Estimated by a model fitted to DFT

formula & theory & remark & interfacial work of separation [J m⁻²] \\
\hline
P$\bar{3}$m1 Ti$_2$O(01$\bar{1}$1)/P6/mmm ZrB$_2$(11$\bar{2}$0) & estimated r2SCAN+rVV10 & - & 3.64 \\
P63/mmc Zn(10-10) on Pnma SrCaGe(001) & estimated r2SCAN+rVV10 & this method failed a lab check: work of separation & 1.26 \\
Fm$\bar{3}$m YH$_2$(111)/Pbam Ca$_2$SnO$_4$(010) & estimated r2SCAN+rVV10 & this method failed a lab check: work of separation & 2.33 \\
Pm-3m ScPd3(100) on I41/amd Mg2NF(100) & estimated r2SCAN+rVV10 & this method failed a lab check: work of separation & 1.73 \\
P4/mbm V$_3$B$_2$(100)/Im$\bar{3}$m Li(111) & estimated r2SCAN+rVV10 & - & 2.51 \\
R$\bar{3}$m SrSn$_2$As$_2$(0001)/P4/nmm ZrSiSe(001) & estimated r2SCAN+rVV10 & - & 0.4 \\
I4/mcm Hf$_2$Si(001)/Pm$\bar{3}$m PrMg(111) & estimated r2SCAN+rVV10 & - & 2.64 \\
C2/m Ta$_2$Te$_3$(20$\bar{1}$)/P6$_3$/mmc Co(10$\bar{1}$1) & estimated r2SCAN+rVV10 & - & 1.15 \\
Pm$\bar{3}$m Fe$_4$N(111)/Cmcm ZrGe$_2$(010) & estimated r2SCAN+rVV10 & - & 3.84 \\
In(101) on top of Mo$_2$B(101) (CuAl2 structure) & estimated r2SCAN+rVV10 & this method has passed no lab check, and failed one on pairs that react & 2.69 \\
P4/mmm TiAl(101)/Pm$\bar{3}$n V$_3$Ge(100) & estimated r2SCAN+rVV10 & - & 3.97 \\
P2$_1$2$_1$2$_1$ Ag$_2$GeO$_3$(011)/P$\bar{4}$m2 InGaSb$_2$(100) [zincblende (110)] & estimated r2SCAN+rVV10 & - & 1.51 \\
Cc Cu$_2$SiSe$_3$(010)/I$\bar{4}$2d CuAlS$_2$(110) & estimated r2SCAN+rVV10 & - & 0.99 \\
P6$_3$/mcm Sc$_5$Si$_3$(10$\bar{1}$0)/Pnma TiB(001) & estimated r2SCAN+rVV10 & - & 3.42 \\
P6$_3$/mcm Zr$_5$Al$_3$C(10$\bar{1}$0)/R$\bar{3}$m RbLuO$_2$(0001) & estimated r2SCAN+rVV10 & this method failed a lab check: work of separation & 0.44 \\
P4132 Nb3Al2C(110) on P-3m1 NiTe2(0001) & estimated r2SCAN+rVV10 & - & 1.83 \\
Im$\bar{3}$m Mo(100)/P$\bar{4}$m2 AlGaAs$_2$(001) [zincblende (100)] & estimated r2SCAN+rVV10 & this method failed a lab check: work of separation & 2.78 \\
I4/mmm OsAl$_2$(101)/Immm Li$_2$PdO$_2$(001) & estimated r2SCAN+rVV10 & - & 1.83 \\
P6$_3$/mmc MoTe$_2$(0001)/I4$_1$/amd YVO$_4$(100) & estimated r2SCAN+rVV10 & - & 0.36 \\
I4/mmm In(001)/P$\bar{4}$m2 Ga$_2$AsP(100) [zincblende (110)] & estimated r2SCAN+rVV10 & this method failed a lab check: work of separation & 1 \\
TiAl(101) on CaCO3(10−14) (calcite structure) & estimated r2SCAN+rVV10 & this method failed a lab check: a work of adhesion's change between two substrates & 0.96 \\
P6$_3$/mmc NiSb(0001)/Fd$\bar{3}$m LaMg$_2$(111) & estimated r2SCAN+rVV10 & - & 3.09 \\
Fm-3m ScSe(100) on I4/mmm SrO2(001) & estimated r2SCAN+rVV10 & this method failed a lab check: work of separation & 2.11 \\
Fm$\bar{3}$m Au(100)/Fm$\bar{3}$m K$_2$PdCl$_6$(100) & estimated r2SCAN+rVV10 & this method failed a lab check: work of separation & 0.45 \\